Estimates, from a fitted model

For each compound: ML-estimated Debye θ [kelvin]; ML-estimated formation enthalpy per atom [eV per atom]; ML-estimated thermal conductivity [W/m·K]; ML-estimated Young's modulus [gigapascals]
Y2Co3Bi3O14 is 380 -1.85 2.25 151
YbSnAs is 216 -0.87 11.4 85
SiBiSe3 [R-3, rhombohedral] is 190 -0.44 1.05 41.1
NbPbSe2 [P-6m2, hexagonal] is 164 -0.82 6.5 60
La3Ni2B0.6Li1.4N2.9 is 305 -1.00 9.1 120
TaIrNi4 is 384 -0.31 22.1 318
SiNb2Se4 is 268 -0.92 1.97 100
TaPtGe is 253 -0.51 5.6 156